Machine-learning estimates, not calculations

{"formula": "B4 ZnO", "case": "substitutional S on the O site with the Sr-on-Zn substitution as its nearest neighbour", "xc": "ML-estimated HSE06", "binding energy at E_F = mid-gap [eV]": -0.29}
{"formula": "SiO2", "sg": "P3221", "case": "Br interstitial carrying total charge -1, α-quartz", "xc": "ML-HSE06", "energy barrier for diffusion (excluding formation) [eV]": 0.25}
{"formula": "monoclinic HfO2", "case": "Mg_Hf-P_O pair", "xc": "estimated HSE06", "neutral binding energy [eV]": 4.32}
{"formula": "4H-SiC", "case": "Zn substituting for C in the first coordination shell of Al on the Si sublattice", "xc": "ML-HSE06", "binding energy of the 0 complex [eV]": 1.01}
{"formula": "GeO2", "sg": "P42/mnm", "case": "diffusing Ga interstitials [+3], rutile", "xc": "ML-r2SCAN", "diffusion barrier [eV]": 0.31}
{"formula": "zinc-blende GaAs", "case": "P on the Ga site next to a Cr interstitial", "xc": "ML-HSE06", "remark": "shallow levels aren't counted", "transition level below conduction band (+2/+1) [eV]": 0.87}
{"formula": "cubic Y2O3", "sg": "Ia-3", "case": "single Co interstitial and one Nb atom in place of a host Y atom side by side", "xc": "ML-HSE06", "remark": "shallow levels aren't counted", "location of ε(+2/+1) above the valence band edge [eV]": 3.71}
{"formula": "garnet Y3Al5O12", "case": "interstitial Ga atom, q = +1", "xc": "estimated r2SCAN", "activation energy for migration [eV]": 0.67}
{"formula": "rutile SnO2", "case": "W on Sn's site next to a vacancy of O", "xc": "ML-HSE06", "reaction energy gain for W_Sn(+1) + v_O(+2) → W_Sn–v_O(+3) [eV]": -0.5}
{"formula": "Hf0.5Zr0.5O2 in hafnia's polar orthorhombic form, with Hf and Zr in alternate (001) planes", "case": "C on Hf's site next to Sr on Hf's site", "xc": "ML-predicted HSE06", "remark": "shallow levels aren't counted", "transition level above valence band (-2/-4) [eV]": 4.73}
{"formula": "hexagonal BN", "case": "Li_i-N_i pair", "xc": "estimated HSE06", "remark": "shallow levels aren't counted", "transition level above valence band (+1/0) [eV]": 0.76}
{"formula": "cubic InP", "sg": "F-43m", "case": "Cu on In's site next to Si on In's site", "xc": "ML-estimated HSE06", "remark": "shallow levels aren't counted", "0/-1 level, VBM-referenced [eV]": 0.3}
{"formula": "tetragonal SnO", "case": "Mg_Sn-Zn_Sn pair", "xc": "ML-estimated HSE06", "remark": "shallow levels aren't counted", "ε(0/-1) referenced to the valence band edge [eV]": 0.39}
{"formula": "wurtzite GaN", "case": "substitutional S on the N sublattice paired with an O interstitial", "xc": "ML-HSE06", "binding energy at E_F = the valence band's top [eV]": -0.4}
{"formula": "zircon-type HfSiO4", "case": "complex of beryllium on the silicon site and substitutional titanium on the silicon sublattice", "xc": "surrogate HSE06", "charge-neutral pair binding energy [eV]": 0.44}
{"formula": "In2O3", "sg": "Ia-3", "case": "nitrogen migration by the interstitial mechanism, bixbyite, charge -3", "xc": "ML-HSE06", "migration barrier [eV]": 2.06}